Surrogate-model predictions

crystal	theory	remark	work of separation [J/m²]
I4/mmm VNi3(001)/Fd-3m Ge(111) interface	surrogate r2SCAN+rVV10	this method failed a lab check: work of separation	3.16
Ti2N(110) covered by Mg(0001)	surrogate r2SCAN+rVV10	this method has passed no lab check, and failed one on pairs that react	2.2